Estimated by a model fitted to DFT

Within estimated HSE06 hybrid DFT, an interstitial H atom paired with an interstitial K atom in monoclinic hafnium oxide is found to have an E_bind (H(i)¹⁻ + K(i)¹⁺ -> (H(i)-K(i))⁰, positive means attraction) of 0.54 eV.
Within estimated HSE06 hybrid DFT, an As-for-N substitution paired with a Hf-for-Ga substitution in gallium nitride (GaN) is found to have an E_bind (As(N)⁰ + Hf(Ga)¹⁺ -> (As(N)-Hf(Ga))¹⁺, positive means attraction) of -0.17 eV.
Within ML-predicted r2SCAN meta-GGA, vacancy-assisted diffusion of substitutional Cr on Si sites in 4H-silicon carbide (q = +2) is found to have a migration barrier of 5.78 eV.
A Fe-for-Al substitution paired with an interstitial Cl atom in alpha-alumina was studied in ML-HSE06 hybrid DFT (remark: shallow levels aren't counted), where its trap level Et − Ev (0/1+) equals 2.85 eV.
Within estimated HSE06 hybrid DFT, As on Al's site next to Lu on Al's site in wurtzite AlN in P63mc (remark: shallow levels aren't counted) is found to have a trap level Et − Ev (1+/2+) of 3.04 eV.
Substitutional Bi paired with an interstitial Li atom in silicon (Si) was studied in surrogate HSE06 hybrid DFT (remark: shallow levels aren't counted), where its trap level Et − Ev (1+/2+) equals 0.78 eV.
As on S's site next to Ta on Mo's site in 2H-MoS2 in P63/mmc was studied in ML-HSE06 hybrid DFT, where its E_bind (As(S)¹⁻ + Ta(Mo)¹⁻ -> (As(S)-Ta(Mo))²⁻, positive means attraction) equals -0.7 eV.
An interstitial Fe atom paired with an interstitial Fe atom in germanium (Ge) was studied in ML-estimated HSE06 hybrid DFT (remark: shallow levels aren't counted), where its trap level Et − Ev (1+/2+) equals 0.26 eV.
An interstitial Fe atom paired with an interstitial Li atom in hexagonal boron nitride was studied in ML-HSE06 hybrid DFT, where its E_bind (Fe(i)⁰ + Li(i)¹⁻ -> (Fe(i)-Li(i))¹⁻, positive means attraction) equals 2.54 eV.
An interstitial C atom paired with an interstitial Li atom in beta-silicon nitride was studied in estimated HSE06 hybrid DFT (remark: shallow levels aren't counted), where its trap level Et − Ev (0/1+) equals 2.53 eV.
A Li-for-Mg substitution paired with a N-for-O substitution in magnesium oxide (MgO) was studied in ML-HSE06 hybrid DFT (remark: shallow levels aren't counted), where its trap level Et − Ev (2+/3+) equals 0.55 eV.
F on O's site next to W on Ga's site in InGaZnO4 in P2/m (an ordered alloy) was studied in ML-predicted HSE06 hybrid DFT, where its E_bind (F(O)¹⁺ + W(Ga)²⁺ -> (F(O)-W(Ga))³⁺, positive means attraction) equals -0.73 eV.
C on La's site next to Ti on La's site in hexagonal La2O3 in P-3m1 was studied in ML-predicted HSE06 hybrid DFT, where its E_bind (C(La)⁴⁻ + Ti(La)⁰ -> (C(La)-Ti(La))⁴⁻, positive means attraction) equals 0.94 eV.
A Nb-for-Ga substitution paired with a Ti-for-Ga substitution in beta-gallium oxide was studied in estimated HSE06 hybrid DFT, where its E_bind (Nb(Ga)¹⁺ + Ti(Ga)¹⁺ -> (Nb(Ga)-Ti(Ga))²⁺, positive means attraction) equals -0.29 eV.